Learned estimates of DFT results for real and hypothetical materials (not calculations).

Compound & Symmetry & System & Theory & Remark & Result \\
\hline
ZnCN$_2$ & I$\bar{4}$2d, no. 122 & (110) surface plane & ML-r²SCAN+rVV10 & - & ionisation energy 6.4 eV \\
NaTa0.75Sb0.25O3/YInO3 on AgNbO3(001) & - & - & an ML model of a dielectric-dependent hybrid + SOC & this method failed a lab check & conduction band offset E$_c$(second layer) − E$_c$(first layer) 0.9 eV \\
Cu$_2$NiO$_4$ & C2/c, no. 15 & - & ML-hybrid DFT (HSE06) & - & optical permittivity ε$_{opt}$ 9 \\
VCNO6 & P21/c & (100) surface & ML-DFT (r2SCAN) & - & ionisation energy 8.3 eV \\
Li$_2$InGaTe$_4$ & I$\bar{4}$, no. 82 & - & ML-hybrid DFT (HSE06) & - & heat of formation -0.8 eV atom⁻¹ \\
Ag$_2$CdSiSe$_2$S$_2$ & Pc, no. 7 & - & ML-DFT (r2SCAN) & - & bulk modulus K 53 GPa \\
CaLaTl$_3$S$_4$ & R$\bar{3}$m, no. 166 & - & an ML model of an optimally tuned hybrid with spin-orbit coupling & - & predicted electronic band gap 2.2 eV \\
a-Si$_{83}$H$_9$O$_8$ (2.153 g/cm3) & - & - & ML-r²SCAN+rVV10 & a learned potential made the glass & formation energy -0.1 eV atom⁻¹ \\
Fr2GeP2 & Ibam & Fr on P's site, in the growth that favours it most & ML-r²SCAN with HSE06 band edges & further charges may be stable & midgap formation energy 2.1 eV \\
BaSi$_7$N$_{10}$ & Pc, no. 7 & V$_\text{N}$ defect & ML-DD-RSH-CAM & further charges may be stable & (+/0) charge transition level above the VBM 3.8 eV \\
CsLaO$_2$ & P6$_3$/mmc, no. 194 & - & ML-r²SCANh & without LO-TO splitting & highest-frequency Γ mode without LO–TO splitting 439 1/cm \\
YTaN$_2$ & Pnma, no. 62 & (110) surface plane & ML-DFT (r2SCAN) & - & work function Φ 3.2 eV \\
Yb$_{15}$CuSi$_8$ & I$\bar{4}$m2, no. 119 & - & ML-DFT (r2SCAN) & - & shear modulus 31 GPa \\
RbAlSb4 & Pnma & (103) surface & ML-r²SCAN+rVV10 & - & γ$_{surf}$ 0.6 J/m2 \\
Ca6Sc3Al9NiPt13 & P-4m2 & - & ML-DFT (r2SCAN) & - & shear modulus 39 GPa \\
TiOs/Si (001) Schottky junction, with Al segregated at the interface & - & - & ML-DFT (r2SCAN) & - & interface energy E$_{int}$ 1.1 J/m2 \\
HfTl/amorphous Al$_2$O$_3$ interface, with 4.5 interfacial O atoms per nm² & - & - & ML-DFT (r2SCAN) & a learned potential made the glass; this method failed a lab check & Φ$_m$,eff 4.1 eV \\
ScMn$_2$Mo$_6$ & Pmmm, no. 47 & (001) surface plane & an ML model of the study of adsorption in HSE06+D4 (starting from r²SCAN's structures) & - & adsorption energy ΔE_S calculated with HSE06+D4 -3.5 eV \\
a-Al$_{0.65}$La$_{0.35}$O$_{1.245}$N$_{0.17}$ & - & - & ML-r²SCAN+rVV10 & a learned potential made the glass & formation energy -3.2 eV atom⁻¹ \\
film of amorphous PTaO$_5$ on GaN & - & - & ML-r²SCAN with hybrid band edges & a learned potential made the glass; this method failed a lab check & conduction band offset E$_c$(insulator) − E$_c$(semiconductor) 2.1 eV \\
SiC$_2$N$_4$ (111) (Pn$\bar{3}$m)/Cu$_2$CdSiTe$_4$ (110) (I$\bar{4}$2m) & - & - & ML-r²SCAN+rVV10 with HSE06 band edges & - & valence band offset E$_v$(film) − E$_v$(substrate) -2.0 eV \\
β-Al$_{1.25}$In$_{0.5}$Ga$_{0.25}$O$_3$/β-Al$_{1.5}$In$_{0.25}$Ga$_{0.25}$O$_3$ interface on a ($\bar{2}$01) β-Al$_{0.75}$In$_{0.25}$GaO$_3$ substrate & - & - & an ML model of a dielectric-dependent hybrid + SOC & this method failed a lab check & conduction band offset E$_c$(second layer) − E$_c$(first layer) 0.4 eV \\
Mg$_4$FeRh$_5$ & Cmm2, no. 35 & (112) surface plane & ML-RPBE & - & ΔE_H (RPBE) -0.7 eV \\
Y$_3$SrCu$_4$ & P4/mmm, no. 123 & pair of Sr_Y and Y_Sr antisite defects, charge: 0 & ML-DFT (r2SCAN) & - & total energy change on exchanging the positions of two nearby atoms 0.3 eV \\
ordered Mg$_2$Sn$_{0.75}$Si$_{0.25}$ & Pm$\bar{3}$m, no. 221 & - & ML-DFT (r2SCAN) & - & valence-band hole effective mass 0.31 m₀ \\
ZnPo & P6$_3$mc, no. 186 & temperature: 300 & ML-DFT (r2SCAN) & - & direction-averaged phonon thermal conductivity of the isotopically pure crystal at 300 K from the Boltzmann transport equation with r2SCAN 8 W/mK \\
Na3PS4 & I-43m & Ca on Na's site & ML-r²SCAN+rVV10 with HSE06 band edges & further charges may be stable & (0/-) charge transition level above the VBM 2.9 eV \\
Sn$_2$SbSe & P4mm, no. 99 & - & ML-r²SCAN+rVV10 & - & bulk modulus K 46 GPa \\
NiCoTaTe2 & Cmce & - & ML-r²SCAN+rVV10 & - & heat of formation -0.3 eV atom⁻¹ \\
Pd3TiO5 & P21 & (101) surface & ML-DFT (r2SCAN) & - & γ$_{surf}$ 1.1 J/m2 \\
La$_{12}$U$_2$S$_{21}$O$_3$ & R$\bar{3}$, no. 148 & (11$\bar{2}$6) surface plane & ML-r²SCAN+rVV10 & - & γ$_{surf}$ 0.8 J/m2 \\
Na$_6$HgCl$_8$ & Fm$\bar{3}$m, no. 225 & - & ML-r²SCAN+D4 & - & heat of formation -1.9 eV atom⁻¹ \\